Approximate values from a learned model for materials that may not exist:

With ML-r2SCAN meta-GGA, we obtain for amorphous 36.1Al2O3·49.6SiO2·14.3La2O3 (remark: a learned potential made the glass) a static dielectric constant of 9.6. Calculations on MgZnTe2 in R-3c with ML-r2SCAN and r2SCAN+rVV10 yield an electronic permittivity of 7.20. Calculations on 2L-CuInP2Se6 with ML-r2SCAN+rVV10 (remark: this method failed a lab check) yield a work of separation of 0.277 J/m². With ML-r2SCAN meta-GGA, we obtain for CsAcF4 in P4/mmm a hole mass of 4.4 m_e.